Estimates for ideal, clean interfaces

Q: What does estimated r2SCAN+rVV10 give for Pm-3m LaCd(100) on P6222 TaGe2(10-10)?
A: The work of interfacial separation is 2.81 J/m^2.

Q: What does estimated r2SCAN+rVV10 give for P21/m TaSe3(10-1) deposited on Pm-3m VTc(111)?
A: The work of interfacial separation is 2.33 J/m^2.